These calculated values have been blurred a little, so none is exact.

Question: For interstitial Li at the Ge/Si(111) interface (areal density 1.95 × 10¹⁴ cm⁻²), what is the segregation energy (from the interior of Si) in approximate r²SCAN? Answer: about 0.1 eV.
Estimated transition level above valence band (0/-1) for the C_O-Hf_In complex in bixbyite indium(III) oxide (remark: at or just beyond a band edge in HSE06) (approximate PBE0): 2.9 eV.
Checked the approximate HSE binding energy (positive if they attract) (between neutral defects) for Hf on Al's site next to S on N's site in wurtzite AlN (P63mc) and got about 0.81 eV.
Within the approximate r2SCAN with HSE06 band edges approximation, the electron barrier for Ni2Ge on InP(110) (remark: this method failed a lab check: a barrier's change between two contacts on one III–V crystal; this method failed a lab check: a barrier's change between two nitrides or other such compounds on Si or Ge) takes the value 0.27 eV.
Result for a hexagonal TaSi2(10-11)/TiSi2(021) [Cmcm] stack, approximate r2SCAN+rVV10 level, work of separation: 3.38 J/m².
When the CdMgSe (81.25% Cd)/CdSTe (37.5% Te) interface on a (001) GaSb substrate is treated with approximate HSE06 + spin-orbit coupling, the hole barrier from the first layer into the second is -0.42 eV.
The predicted lowest energy found relative to the nearest pair (charge -1, 4.5 Å apart) for the B_Ga-Zn_Ga complex in wurtzite gallium nitride (P6_3mc), using approximate r²SCAN, is -0.05 eV.
Approximate r2SCAN+rVV10 with HSE06 band edges predicts the electron barrier from the lower sheet into the upper for ZrSSe on HfSe2 to be -0.2 eV.
The approximate r2SCAN (Ansatz, on a learned potential's structure, mesh ang: 32) segregation energy per defect for a (10-13) grain boundary in Ru with O in hole 1 is about -1.0 eV.
Estimated segregation energy (from the interior of Si) for Mg substituting for Si at the interface between GaP and the Si(001) substrate (areal density 1.69 × 10¹⁴ cm⁻²) (approximate r²SCAN): -1.27 eV.
For N in place of As at the interface of Al0.25Ga0.75As on GaAs(001) (0.78×10¹⁴ per cm²), the approximate r²SCAN shift of the band offsets (Al0.25Ga0.75As less GaAs) is about 0.0 eV.
If you need the binding energy (positive if they attract) (Sc_Hf(0) + F_i(0) → Sc_Hf–F_i(0)) for the Sc_Hf-F_i complex in monoclinic hafnia (P2_1/c) (remark: Sc_Hf–F_i(0) can rearrange into a lower defect; the host may rearrange around Sc_Hf–F_i(0); Sc_Hf–F_i can rearrange into a lower defect; the host may rearrange around F_i(0); F_i can rearrange into a lower defect), approximate PBE0 gives 0.8 eV.
For a system consisting of cubic Nb3Ge(100) on top of tetragonal MgSiAs2(001) (remark: this method failed a lab check: a barrier's change between two metals on one substrate), the approximate r2SCAN+rVV10 with HSE06 band edges electron barrier is 0.48 eV.
Evaluating the segregation energy from the bulk for As for Si in the film (site 6, with 7 Ti and 2 Si as neighbours) at a contact of amorphous Ti0.50Si0.50 on Si, wide sample 3 with approximate r2SCAN (VASP, relaxed) gives about -0.6 eV.
Within approximate r2SCAN with HSE06 band edges, the electron barrier for Hf5Si3 on Si(001), with segregated S (remark: this method failed its lab check) comes to about 0.00 eV.
The predicted segregation energy per defect for a Σ9(114) boundary in molybdenum with sulfur occupying interstice 1 in a simulation cell 2 times the base size, using approximate r²SCAN, is -2.22 eV.
The short answer is that the approximate r²SCAN transition level above valence band (-1/-2) for the V_O-V_O complex in alpha-quartz germania (P3_121) (remark: at or just beyond a band edge in HSE06) is about 4.95 eV.
Method: approximate HSE; property: metastable transition level above valence band (+4/+3); structure: the F_O-N_O complex in ordered Hf0.5Zr0.5O2 (Pc, ordered arrangement of the alloy atoms); value: about 1.75 eV.
